Machine-learning estimates, not calculations

formula, theory, remark, result
rhombohedral Ba2NF(0001)/tetragonal CuGaSe2(110), ML-estimated r2SCAN+rVV10, -, ideal work of separation (W_sep) 0.59 J/m²
post-perovskite CaPtO3(010)/cubic CdSe(110), ML-estimated r2SCAN+rVV10, -, ideal work of separation (W_sep) 1.35 J/m²
trigonal GaPO4(10-10)/orthorhombic Si2N2O(100), ML-estimated r2SCAN+rVV10, -, ideal work of separation (W_sep) 2.09 J/m²
cubic YB12(100)/bcc Ta(100), ML-estimated r2SCAN+rVV10, -, ideal work of separation (W_sep) 5.51 J/m²
Pm-3m NdHg(100) on Fm-3m BaSe(100), ML-estimated r2SCAN+rVV10, this method failed a lab check: work of separation, ideal work of separation (W_sep) 0.85 J/m²
cubic LaSn3(110)/L21 Co2FeAl(110), ML-estimated r2SCAN+rVV10, -, ideal work of separation (W_sep) 2.36 J/m²
bcc Cs(110)/trigonal Li2CeP2(10-11), ML-estimated r2SCAN+rVV10, this method failed a lab check: work of separation, ideal work of separation (W_sep) 0.59 J/m²
hexagonal Co(10-11)/tetragonal Ba2CaWO6(101), ML-estimated r2SCAN+rVV10, this method failed a lab check: work of separation, ideal work of separation (W_sep) 0.6 J/m²
orthorhombic MoP2(010)/fluorite-type NiSi2(111), ML-estimated r2SCAN+rVV10, -, ideal work of separation (W_sep) 1.59 J/m²
monoclinic Ga2O3(100)/cubic K2O(110), ML-estimated r2SCAN+rVV10, -, ideal work of separation (W_sep) 0.9 J/m²
I4/mcm Mo5Ge3(101) on I4/mcm Mo5Si3(101), ML-estimated r2SCAN+rVV10, -, ideal work of separation (W_sep) 4.55 J/m²
tetragonal Mo3B2(100)/tetragonal RuIn3(001), ML-estimated r2SCAN+rVV10, this method failed a lab check: work of separation, ideal work of separation (W_sep) 3.04 J/m²
C-terminated antiperovskite-type Ti3AlC(001)/Hf(0001) interface, ML-estimated r2SCAN+rVV10, "this method has passed no lab check, and failed one on pairs that react", separation work 3.73 J/m²
Fd-3m Fe3O4(100) on Pm-3m CsCl(100), ML-estimated r2SCAN+rVV10, this method failed a lab check: work of separation, ideal work of separation (W_sep) 0.67 J/m²
hexagonal WC(10-11)/tetragonal CoPt(101), ML-estimated r2SCAN+rVV10, -, ideal work of separation (W_sep) 4.24 J/m²
Cmcm CaAg(001) on P63/mmc Mg(0001), ML-estimated r2SCAN+rVV10, -, ideal work of separation (W_sep) 1.39 J/m²
cubic Co2MnSi(110)/tetragonal Pb2ZrTiO6(110) [perovskite (100)], ML-estimated r2SCAN+rVV10, this method failed a lab check: work of separation, ideal work of separation (W_sep) 1.44 J/m²
Pm-3m NbO(100) on Pm-3m ZrRu(110), ML-estimated r2SCAN+rVV10, -, ideal work of separation (W_sep) 3.76 J/m²
cubic Ir(100)/TiO2(110) [P42/mnm], ML-estimated r2SCAN+rVV10, this method failed a lab check: work of separation, ideal work of separation (W_sep) 1.27 J/m²
I4/mcm Fe2B(211) on Pm-3m PrHg(110), ML-estimated r2SCAN+rVV10, -, ideal work of separation (W_sep) 2.73 J/m²
Pm-3m BaNbO3(100) on Pnma IrSi(011), ML-estimated r2SCAN+rVV10, -, ideal work of separation (W_sep) 2.16 J/m²
bcc Na(110)/cubic LuNiSb(110), ML-estimated r2SCAN+rVV10, this method failed a lab check: work of separation, ideal work of separation (W_sep) 0.98 J/m²
antifluorite Ir2P(100)/tetragonal SrCu2O2(100), ML-estimated r2SCAN+rVV10, this method failed a lab check: work of separation, ideal work of separation (W_sep) 2.12 J/m²
hexagonal VB2(10-12)/cubic VH2(111), ML-estimated r2SCAN+rVV10, -, ideal work of separation (W_sep) 3.24 J/m²